Estimated by a model fitted to DFT

{"formula": "TiGa3(112) on ZrPtGe(101)", "xc": "ML-r²SCAN+rVV10", "interfacial work of separation [J/m2]": 2.78}
{"formula": "LiTl(110) on molybdenum mononitride (10-10)", "xc": "ML-r²SCAN+rVV10", "interfacial work of separation [J/m2]": 1.65}
{"formula": "nickel(100) on bismuth ruthenate (111)", "xc": "ML-r²SCAN+rVV10", "interfacial work of separation [J/m2]": 2.58}
{"formula": "LaPb3(100) on Nb3Te4(10-10)", "xc": "ML-r²SCAN+rVV10", "interfacial work of separation [J/m2]": 1.18}
{"formula": "manganese titanate (0001) on gallium selenide (0001) (P63/mmc)", "xc": "ML-r²SCAN+rVV10", "interfacial work of separation [J/m2]": 0.38}
{"formula": "Fm-3m Ag(111) on P-1 Mg2V2O7(001)", "xc": "ML-r²SCAN+rVV10", "remark": "this method failed a lab check: work of separation", "interfacial work of separation [J/m2]": 0.59}
{"formula": "yttrium monoselenide (100) on neodymium metaborate (10-1)", "xc": "ML-r²SCAN+rVV10", "remark": "this method failed a lab check: work of separation", "interfacial work of separation [J/m2]": 0.78}
{"formula": "Ti6Ge5(010) on SrSn(111)", "xc": "ML-r²SCAN+rVV10", "interfacial work of separation [J/m2]": 1.48}